Properties predicted by machine learning for possibly hypothetical materials.

| crystal | symmetry | case | theory | result |
|---|---|---|---|---|
| monoclinic terbium titanate | C2/m, monoclinic | at T = 300 K | ML-r²SCAN | kL (no isotope scattering) 5.1 W m-1 K-1 |
| orthorhombic potassium tellurate(VI) | Pbcn, orthorhombic | at T = 300 K | ML-r²SCAN | kL (no isotope scattering) 1.06 W m-1 K-1 |
| tetragonal Ag2GaBTe4 | I-4, tetragonal | - | ML-r²SCAN | lattice contribution to the thermal conductivity at 300 K (directional average, single isotope per element, r2SCAN + BTE) 1.28 W m-1 K-1 |
| monoclinic Mg3Fe2Ni4O9 | P21, monoclinic | at T = 300 K | ML-r2SCAN+U | kL (no isotope scattering) 11.9 W m-1 K-1 |
| AlTe | C2/m | at 300 K | ML-r2SCAN+rVV10 | kL (no isotope scattering) 7.1 W m-1 K-1 |
| tetragonal ScNdO2Te | I4mm, tetragonal | temperature: 300 | ML-r²SCAN | lattice contribution to the thermal conductivity at 300 K (directional average, single isotope per element, r2SCAN + BTE) 5.9 W m-1 K-1 |
| hexagonal Li2MgCdP2 | P6322, hexagonal | - | ML-r²SCAN | lattice contribution to the thermal conductivity at 300 K (directional average, single isotope per element, r2SCAN + BTE) 2.38 W m-1 K-1 |
| monoclinic RbNaTiO3 | C2/c, monoclinic | at T = 300 K | ML-r²SCAN | kL (no isotope scattering) 4.1 W m-1 K-1 |